Estimated by a model fitted to DFT

Crystal & Case & Functional & Remark & Result \\
\hline
α-Al2O3 & As_Al substitutional defect adjacent to Al occupying one O site & surrogate HSE06 & shallow levels aren't counted & (+4/+3) level measured from the valence band maximum 2.51 eV \\
α-quartz SiO2 & interstitial Cr next to interstitial K & ML-HSE06 & shallow levels aren't counted & +2/+1 ionization level above the VBM 3.49 eV \\